Estimates for ideal, clean interfaces

{"compound": "barium aluminate (0001) (P6₃22)/gallium antimonide (111)A (F-43m)", "method": "estimated r2SCAN+rVV10", "work per unit area to separate the interface into two free surfaces [J m⁻²]": 0.9}
{"compound": "aluminum(110) (Fm-3m)/LaMg(100) (Pm-3m)", "method": "estimated r2SCAN+rVV10", "work per unit area to separate the interface into two free surfaces [J m⁻²]": 2.4}
{"compound": "P63mc GaN(10-10) on R-3m SrUO4(01-12)", "method": "estimated r2SCAN+rVV10", "work per unit area to separate the interface into two free surfaces [J m⁻²]": 1.1}
{"compound": "potassium aurate (010) (Pmmm)/barium fluoride (110) (Fm-3m)", "method": "estimated r2SCAN+rVV10", "work per unit area to separate the interface into two free surfaces [J m⁻²]": 0.5}
{"compound": "V₂B₃(111) (Cmcm)/yttrium monosilicide (010) (Cmcm)", "method": "estimated r2SCAN+rVV10", "work per unit area to separate the interface into two free surfaces [J m⁻²]": 2.4}
{"compound": "zirconium pentatelluride (010) (Cmcm)/Nb₃Au(100) (Pm-3n)", "method": "estimated r2SCAN+rVV10", "work per unit area to separate the interface into two free surfaces [J m⁻²]": 2}
{"compound": "YbHg(110) (Pm-3m)/sodium telluride (110) (Fm-3m)", "method": "estimated r2SCAN+rVV10", "remark": "this method failed a lab check: work of separation", "work per unit area to separate the interface into two free surfaces [J m⁻²]": 1}
{"compound": "R-3m Cs2O(0001) on P63/mmc BaAgSb(0001)", "method": "estimated r2SCAN+rVV10", "work per unit area to separate the interface into two free surfaces [J m⁻²]": 0.4}